tetragonal Ba2SrAu3 (P4/mmm) by ML-r²SCAN -> ρ × λ (worst axis) 15.3 ×10⁻¹⁶ Ω m²
tetragonal LaCoSb2 (P4/nmm) by ML-r²SCAN -> ρ × λ (worst axis) 89 ×10⁻¹⁶ Ω m²
orthorhombic SrOs2B2 (Fddd) by ML-r²SCAN -> ρ × λ (worst axis) 51 ×10⁻¹⁶ Ω m²
orthorhombic Ta2W2C3 (Pmma) by ML-r²SCAN -> ρ × λ (worst axis) 34.0 ×10⁻¹⁶ Ω m²
GeNi2Te2 (R-3m) by ML-r2SCAN+rVV10 -> ρ × λ (worst axis) 29.3 ×10⁻¹⁶ Ω m²
rhombohedral AuSb3 (R-3m) by ML-r2SCAN+rVV10 -> ρ × λ (worst axis) 8.4 ×10⁻¹⁶ Ω m²
orthorhombic Mn5FeRh6 (Immm) by ML-r²SCAN -> ρ × λ (worst axis) 19.3 ×10⁻¹⁶ Ω m²
BaCe2InGa2Ir3 (I4/mmm) by ML-r²SCAN -> ρ × λ (worst axis) 47.4 ×10⁻¹⁶ Ω m²
rhombohedral ScBa8Sb6 (R-3) by ML-r2SCAN+rVV10 -> ρ × λ (worst axis) 268 ×10⁻¹⁶ Ω m²
orthorhombic HfCo6In6 (Immm) by ML-r²SCAN -> ρ × λ (worst axis) 39.7 ×10⁻¹⁶ Ω m²
Ba2PtAl3 (P63/mmc) by ML-r²SCAN -> ρ × λ (worst axis) 27.8 ×10⁻¹⁶ Ω m²
AgAuGa (Cm) by ML-r²SCAN -> ρ × λ (worst axis) 14.9 ×10⁻¹⁶ Ω m²
trigonal Sr7Ga2B14Pd4Rh20 (P31m) by ML-r²SCAN -> ρ × λ (worst axis) 73 ×10⁻¹⁶ Ω m²
tetragonal YZnSb (I4/mmm) by ML-r2SCAN+rVV10 -> ρ × λ (worst axis) 40.9 ×10⁻¹⁶ Ω m²
tetragonal Nb14In21Si2Pt3 (I-42m) by ML-r²SCAN -> ρ × λ (worst axis) 72 ×10⁻¹⁶ Ω m²
orthorhombic LaPtIn2 (Cmcm) by ML-r²SCAN -> ρ × λ (worst axis) 22.7 ×10⁻¹⁶ Ω m²